Wherever a method is named below, the value is a machine-learned estimate of what it would give, not a calculation or measurement. Some random noise has been added.

Modelling the V(110)/V-terminated 211 MAX-structured V2AlC(0001) interface after the addition of 11.3 atoms/nm² of Cl (remark: this method has passed no lab check, and failed one on pairs that react) with ML-estimated r²SCAN+rVV10, one finds that the relaxed work of separation (impurity left on the energetically preferred surface) is 1.2 J/m2.
With exchange and correlation described by ML-estimated r2SCAN, the relaxed work of adhesion for anti-rutile-structured Ti2N(111) coated with Rh(001), with 3.1e14 S atoms per square centimetre at the boundary (remark: not checked against measurements) is 2.4 J/m2.
Using ML-estimated r2SCAN, we find that the relaxed adhesion energy (work per area to split the interface, minimized over which surface keeps the impurity) for an overlayer of Ga(010) on ζ-Fe2N-structured W2C(111) with F at 7.5 atoms per nm² at the buried interface (remark: not checked against measurements) is about 0.9 J/m2.
When the Y(0001)-on-rock salt-structured HfC(001) interface carrying 9.3 atoms/nm² of Zr (remark: this method has passed no lab check, and failed one on pairs that react) is treated with ML-estimated r²SCAN+rVV10, the film-substrate work of separation (including relaxation, with the impurity remaining on the surface where it is more stable) is about 2.65 J/m2.
The short answer is that the ML-estimated r²SCAN+rVV10 relaxed work of adhesion for Ag(001) on bixbyite-structured Sc2O3(110) with Cl at an areal density of 5.1 nm^-2 where the two meet (remark: this method failed a lab check: a work of adhesion's change between two substrates) is 0.60 J/m2.
ML-estimated r²SCAN+rVV10 puts the work of separation (relaxed, with the impurity staying on whichever surface gives the lower energy) for Mg(0001) bonded to rock salt-structured TiN(001) with Mn at a coverage of 1.33 ML in between (remark: this method has passed no lab check, and failed one on pairs that react) at 2.7 J/m2.
Entry for TiO2-terminated cubic perovskite-structured SrTiO3(001) covered first with 4.0e14 N atoms per square centimetre and then with In(101) (remark: this method failed a lab check: a work of adhesion's change between two substrates): ML-estimated r²SCAN+rVV10 film-substrate work of separation (including relaxation, with the impurity remaining on the surface where it is more stable) = 1.0 J/m2.
For an overlayer of Ni(001) on lithium niobate-structured LiTaO3(11-20) with 8.6 S atoms per square nanometre at the buried interface (remark: this method failed a lab check: a work of adhesion's change between two substrates), the ML-estimated r²SCAN+rVV10 work of separation (relaxed, with the impurity staying on whichever surface gives the lower energy) is 0.4 J/m2.
With exchange and correlation described by ML-estimated r²SCAN+rVV10, the interfacial work of separation (both surfaces relaxed, impurity retained by the one that binds it more strongly) for the Sb(0001)/bixbyite-structured Sc2O3(110) interface with S at 1.12 monolayer coverage (remark: this method failed a lab check: a work of adhesion's change between two substrates) is about 0.6 J/m2.
If ML-estimated r2SCAN is used for a layer of Pb(001) on a substrate of B-terminated aluminium diboride-structured NbB2(0001) with 2.0 atoms/nm² of S sandwiched between them (remark: not checked against measurements), the resulting work of separation (relaxed, with the impurity staying on whichever surface gives the lower energy) is 0.7 J/m2.
Q: What is the ML-estimated r²SCAN+rVV10 work of adhesion (energy per area to part the interface into relaxed surfaces, leaving the impurity where the energy is lower) for NiAl(110) on rutile-structured MgF2(100) with Mn at a coverage of 0.21 ML trapped beneath the film (remark: this method failed a lab check: a work of adhesion's change between two substrates)? A: 0.62 J/m2.
In ML-estimated r2SCAN, the impurity-modified work of separation associated with Sb(0001) bonded to B-terminated aluminium diboride-structured ScB2(11-21) with 5.7e14 P atoms per square centimetre in between (remark: not checked against measurements) is 0.2 J/m2.
The relaxed film-substrate work of separation for the Li(110)/N-terminated ε-Fe2N-structured Ta2N(-12-11) interface after the addition of 9.8e14 atoms/cm² of H (remark: not checked against measurements), according to ML-estimated r2SCAN, is about 2.0 J/m2.
If ML-estimated r²SCAN+rVV10 is used for an interface holding 2.5 atoms/nm² of F between Ni(001) and rock salt-structured TiN(001) (remark: this method has passed no lab check, and failed one on pairs that react), the resulting separation energy per unit area (after relaxation, impurity kept on the side that minimizes the energy) is 1.82 J/m2.
The ML-estimated r²SCAN+rVV10 result for the relaxed work of separation (cost per unit area of detaching the film, with the impurity on the more favourable face) of a film of Rh(111) on rutile-structured IrO2(101) with B at a coverage of 0.27 ML at the interface (remark: this method has passed no lab check, and failed one on pairs that react) is 2.6 J/m2.
